Surrogate-model predictions

crystal	case	theory	binding energy (positive if they attract) (In_Si(-1) + N_C(+1) → In_Si–N_C(0)) [eV]
4H-SiC	nearest-neighbor pair of N substituting for C and substitutional In on the Si sublattice	surrogate HSE06	1.14